Approximate values from a learned model:

Calculations on Co₃Hf₃Re₂Sb₃Sc₂Sn₂ (space group #160) with ML-DFT (r2SCAN) yield an ε∞ (r2SCAN) of 20.4.
Calculations on amorphous aluminum niobium silicon oxide (Nb/(Al+Nb+Si) = 0.33, Si/(Al+Nb+Si) = 0.18) with ML-r2SCAN+rVV10 (remark: a learned potential made the glass) yield an energy of formation of -3.01 eV/atom.
Calculations on amorphous Te-S-Sb-Se (30 at.% S, 26 at.% Sb and 13 at.% Se, balance Te) with ML-r2SCAN+rVV10 (remark: a learned potential made the glass) yield an energy of formation of -0.06 eV/atom.
Calculations on Sr3Bi2Te6 (space group R-3m) with ML-HSE06+D3 yield an estimated bandgap energy of 1.08 eV.
Calculations on diffusion of interstitial bismuth in Bi₅SbSc₆ (space group #12) (path: the easiest) with ML-r2SCAN on a learned potential's paths yield a migration barrier of 0.40 eV.
Calculations on the (011) surface of K2B10O14(OH)4·H2O (space group P-1) (from the bulk band edges) with ML-hybrid DFT (HSE06) yield an ionization potential (IP) of 8.24 eV.
With ML-DFT (r2SCAN), we obtain for Be₄NaPd₅ (space group #123) a bulk modulus B0 of 119 GPa.
Calculations on amorphous Si73Te27 oxide with ML-r2SCAN+rVV10 (remark: a learned potential made the glass) yield an energy of formation of -2.45 eV/atom.
Calculations on Ge₆S₅Si₄ (space group #97) with ML-DFT (r2SCAN) yield an estimated bandgap energy of 0.94 eV.
Calculations on Na2MnIr2S6 (space group C2/m) with ML-DFT (r2SCAN) yield a hole mass of 2.24 mₑ.
Calculations on MgAl₂C₂ (101̄1) grown on ScAl₃N₄ (010) [wurtzite (11-20)] with ML-r2SCAN+rVV10 with HSE06 band edges yield a valence band discontinuity ΔEv (positive if higher in MgAl₂C₂) of 2.20 eV.
With ML-DFT (r2SCAN), we obtain for the Ir₄La₃Zn₄ (0 1 7) surface (space group #71) an E_vac − EF of 3.47 eV.
Calculations on a Pt₅Ga₃/CdS (0001) Schottky contact with ML-r2SCAN with HSE06 band edges (remark: this method failed a lab check) yield an n-type Schottky barrier height of 0.43 eV.
Calculations on the (100) surface of La6C2NS3 (space group C2/m) with ML-DFT (r2SCAN) yield a DFT-r2SCAN adsorption energy of atomic hydrogen of -0.64 eV.
Calculations on Pnma CaSnO3(001) on Pnma NdBO3(011) with ML-r2SCAN+rVV10 (remark: this method failed a lab check) yield a separation work of 1.31 J/m².
Calculations on ZnSe0.6875Te0.3125/Al0.375Ga0.625As on Al0.6875Ga0.3125As(001) with ML-HSE06 + SOC (remark: this method failed a lab check) yield a conduction band discontinuity ΔEc (positive if higher in Al₀.₃₇₅Ga₀.₆₂₅As) of 0.14 eV.
Calculations on the PSbSiZn (0 1 0) surface (space group #9) with ML-DFT (r2SCAN) yield an ionization potential (IP) of 5.16 eV.
Calculations on the largely disordered PdSc–a-HfSiO₄ interface with ML-DFT (r2SCAN) (remark: a learned potential made the glass) yield an unrelaxed interfacial separation energy per unit area of 3.06 J/m².
Calculations on the WPd–a-HfO₂ interface with ML-DFT (r2SCAN) (remark: a learned potential made the glass; this method failed a lab check) yield an effective work function of 4.32 eV.
With ML-RPBE, we obtain for the FeHfMgSc (1 1 0) surface (space group #99) an E_ads of CO (RPBE) of -2.39 eV.
Calculations on Ba₂PdTl₈ (space group #123) with ML-DFT (r2SCAN) yield a plasma frequency ωp of 4.24 eV.
Calculations on FGe₃N₃ (space group #123) with ML-DFT (r2SCAN) yield a bulk modulus B0 of 160 GPa.
With ML-DFT (r2SCAN), we obtain for MnAl5Sb5Te7 (space group P21) a shear modulus of 17.8 GPa.
Calculations on AgMg(110) on YVO4(110) (zircon structure) with ML-r2SCAN+rVV10 (remark: this method failed a lab check) yield an ideal work of separation (W_sep) of 0.89 J/m².
With ML-r2SCAN+rVV10, we obtain for amorphous HfAlSiON (17.8 at.% Hf, 12.5 at.% Al, 10.1 at.% Si, 29.8 at.% O and 29.8 at.% N) (remark: a learned potential made the glass) a density of 6.53 g cm⁻³.
Calculations on amorphous Ni-B-P (33 at.% B and 15 at.% P, balance Ni) with ML-DFT (r2SCAN) (remark: a learned potential made the glass) yield an energy of formation of -0.16 eV/atom.
Calculations on the interface between Sn (100) and fluorite-type PbF₂ (111) with ML-r2SCAN+rVV10 (remark: this method failed a lab check) yield an ideal work of separation (W_sep) of 0.38 J/m².
With an ML model of the study of a defect (r2SCAN+rVV10, against HSE06's band edges), we obtain for antimony incorporated on the sulfur sublattice in GeS (germanium monosulfide) (space group #62) (remark: further charges may be stable) an E_form (mid-gap Fermi level, growth conditions favoring the defect) of 0.96 eV.
With ML-DFT (r2SCAN), we obtain for a Hf₂Ni/Ge (110) Schottky contact an interfacial energy per unit area (γ_int) of -0.02 J/m².
With ML-r2SCAN+rVV10, we obtain for ErAuSn (100) covered by RbTmO₂ (101̄4) (remark: this method failed a lab check) a separation work of 0.87 J/m².
Calculations on the Hf₂N₃Nb₃O₆S₃Zr (2 0 1) surface (space group #6) (from the bulk band edges) with ML-DFT (r2SCAN) yield an ionization potential (IP) of 6.27 eV.
Calculations on La₂O₇Y₂ (space group #164) with ML-DFT (r2SCAN) yield a shear modulus of 56 GPa.